Estimated by a model fitted to DFT

We ran ML-estimated hybrid DFT (HSE06) on a vacancy of As next to interstitial Li in zinc-blende GaAs (F-43m) and found that its E_bind (neutral pair from neutral constituents, positive if bound) is 1.51 eV.
When substitutional Mo on the Si site adjacent to substitutional P on the Si site in 3C-silicon carbide (F-43m, cubic) is calculated with estimated hybrid DFT (HSE06), the E_bind (Mo_Si (q = 0) + P_Si (q = +1) + e⁻ ⇌ (Mo_Si–P_Si) (q = 0), positive if bound) is 0.13 eV.
We ran ML-hybrid DFT (HSE06) on Ga on Be's site next to Te on O's site in wurtzite BeO (P63mc) (remark: shallow levels aren't counted) and found that its (−/+) transition level above the valence band is 6.83 eV.
When H at an interstitial site adjacent to N at an interstitial site in rutile tin dioxide is calculated with ML-estimated hybrid DFT (HSE06), the E_bind (Fermi energy at the conduction band edge, positive if bound) is 1.72 eV.